{"compound": "cubic intermetallic Cu6ZnSn", "space_group": "Fm-3m, cubic", "system": "(210) surface plane", "method": "ML-DFT (r2SCAN)", "work function [eV]": 4.48}
{"compound": "orthorhombic intermetallic Mn2Pd5In", "space_group": "Pbam, orthorhombic", "system": "(041) surface plane", "method": "ML-DFT (PBEsol)", "work function [eV]": 4.73}
{"compound": "orthorhombic Bi2La4PS", "space_group": "Imma, orthorhombic", "system": "(011) surface plane", "method": "ML-DFT (r2SCAN)", "work function [eV]": 3.34}
{"compound": "tetragonal AsB2O", "space_group": "P4/mmm, tetragonal", "system": "(110) surface plane", "method": "ML-DFT (PBEsol)", "work function [eV]": 4.72}
{"compound": "cubic intermetallic Ni2HfGa", "space_group": "Fm-3m, cubic", "system": "(331) surface plane", "method": "ML-DFT (r2SCAN)", "work function [eV]": 4.30}
{"compound": "cubic intermetallic TaPd", "space_group": "Pm-3m, cubic", "system": "(210) surface plane", "method": "ML-DFT (r2SCAN)", "work function [eV]": 4.30}
{"compound": "tetragonal intermetallic MnIn3Au2", "space_group": "I4/mmm, tetragonal", "system": "(001) surface plane", "method": "ML-DFT (r2SCAN)", "work function [eV]": 4.22}
{"compound": "orthorhombic intermetallic Ca2Pt4Zn3", "space_group": "Cmce, orthorhombic", "system": "(130) surface plane", "method": "ML-DFT (r2SCAN)", "work function [eV]": 3.75}